Estimates for ideal, clean interfaces

V2GaC(0001) [P63/mmc]/CdP2(110) [Pna21] interface / ML-r²SCAN+rVV10 (remark: this method failed a lab check: work of separation) / interfacial work of separation 3.49 J/m2
HfTe5(010) [Cmcm]/YSi2(11-20) [P6/mmm] interface / ML-r²SCAN+rVV10 / interfacial work of separation 0.45 J/m2
W(110)/γ-LiAlO2-type LiAlO2(100) interface / ML-r²SCAN+rVV10 (remark: this method failed a lab check: a work of adhesion's change between two substrates) / interfacial work of separation 1.15 J/m2
Pm-3n V3Si(100) on P-3m1 HfTe2(0001) / ML-r²SCAN+rVV10 / interfacial work of separation 1.48 J/m2
Nb3Au(110) [Pm-3n]/Pt(100) [Fm-3m] interface / ML-r²SCAN+rVV10 / interfacial work of separation 6.03 J/m2
La(100) [Fm-3m]/HfO2(111) [Fm-3m] interface / ML-r²SCAN+rVV10 (remark: this method failed a lab check: work of separation) / interfacial work of separation 1.44 J/m2
Ti8C5(01-12) [R-3m]/ScGe2(010) [Cmcm] interface / ML-r²SCAN+rVV10 / interfacial work of separation 2.75 J/m2
Ta2Ni(101) [I4/mcm]/CoAl(100) [Pm-3m] interface / ML-r²SCAN+rVV10 / interfacial work of separation 5.94 J/m2
Pm-3m NdZn(110) on R-3 ZnTiO3(0001) / ML-r²SCAN+rVV10 (remark: this method failed a lab check: work of separation) / interfacial work of separation 1.89 J/m2
Cmcm CrB(010) on Fd-3m Si(100) / ML-r²SCAN+rVV10 (remark: this method failed a lab check: work of separation) / interfacial work of separation 3.68 J/m2
Pm-3m Ti3AlC(100) on Pm-3m RuAl(100) / ML-r²SCAN+rVV10 / interfacial work of separation 7.25 J/m2
Pm-3m YMg(100) on R-3m Ba3As2O8(01-12) / ML-r²SCAN+rVV10 (remark: this method failed a lab check: work of separation) / interfacial work of separation 1.24 J/m2